Surrogate-model predictions for known or invented materials:

Q: What does ML-DFT-r2SCAN give for ZrSn7Ga2 in I4/mmm?
A: The B0 is 59 GPa.

Task: estimate the ML-DFT-r2SCAN result for orthorhombic V4NiIr in Cmmm, No. 65.
Answer: B0 231 GPa

Q: What does ML-DFT-r2SCAN give for Au3Sn2Si3P6 in I-43m?
A: The B0 is 84 GPa.

Task: estimate the ML-r2SCAN+U result for MgCoCl4·8H2O in P-1.
Answer: B0 23.9 GPa